compound, symmetry, functional, result
C15H15AsMoTe3Si, "P-1, triclinic", ML-r2SCAN+rVV10, hole mass 6 m_e
Fe3ZnON3, "P1, triclinic", "an ML model of a calculation of effective masses (r2SCAN on HSE06's structure, without spin-orbit coupling)", mean hole mass 2.2 mₑ
Ca4SbBr5, "C2/m, monoclinic", ML-r2SCAN+rVV10, hole mass 0.6 m_e
Tl2InSbCl6, "R-3, rhombohedral", ML-r2SCAN+rVV10, hole mass 0.7 m_e